Crystal, Symmetry, Theory, Remark, Result
beryllium titanium oxide Be₂Ti₃O₈, P6₃mc, ML-r2SCAN+U, without LO-TO splitting, highest optical phonon frequency at Γ 894 cm^-1
Ni₃Cu₂ intermetallic, Pn3̄m, ML-HSE, -, predicted band gap 0.0 eV
bilayer CoBi2Te4, -, ML-r2SCAN+rVV10, this method failed a lab check, ideal work of separation 0.33 J m-2
Ti2Si2O7, C2/m, "ML-r2SCAN, quasi-harmonic to first order", -, r²SCAN orientation-averaged coefficient of linear thermal expansion at 300 K 3 ppm/K
zinc-blende BN(110)/BaMgF₄(010) interface, -, ML-r2SCAN+rVV10, this method failed a lab check, work of separation W_sep 0.6 J m-2
Pb₃GeO₅, P2₁, ML-HSE, -, optical permittivity ε_opt 4.7
YAu₃ intermetallic, P3̄c1, ML-r²SCAN, -, modulus of rigidity 24 GPa
amorphous La₅₃Ge₂₅Sb₂₂, -, ML-r2SCAN+rVV10, a learned potential made the glass, E_form -0.8 eV/atom
terbium nitride TbN, P6̄2m, "ML-r2SCAN, quasi-harmonic to first order", -, r²SCAN orientation-averaged coefficient of linear thermal expansion at 300 K 7 ppm/K
PbHfO₃/BiIn₀.₇₅Sc₀.₂₅O₃ heterostructure grown on K₀.₅Na₀.₅Ta₀.₅Nb₀.₅O₃(001), -, an ML model of a dielectric-dependent hybrid + SOC, this method failed a lab check, valence band lineup (first layer measured from the second layer) -0.1 eV
Al₃Ta gate on ZrO₂, -, ML-r²SCAN, a learned potential made the glass, unrelaxed work of adhesion 2.1 J m-2
Ag(111) on top of SiC(112̄0) (4H structure), -, ML-r2SCAN+rVV10 with HSE06 band edges, -, Schottky barrier to the conduction band 1.5 eV